BaSrCu2S3 (space group Pmmm, orthorhombic) by ML-r2SCAN+rVV10 and r2SCAN → hole polaron mass 1.2 m_e
KYTl2Mo2S6 (space group Cmcm) by ML-r²SCAN → hole polaron mass 1.6 m_e
BaYAgO3 (space group Cmcm, orthorhombic) by ML-r²SCAN → hole polaron mass 4 m_e
K3NaSe4 (space group Immm, orthorhombic) by ML-r2SCAN+rVV10 and r2SCAN → hole polaron mass 3.5 m_e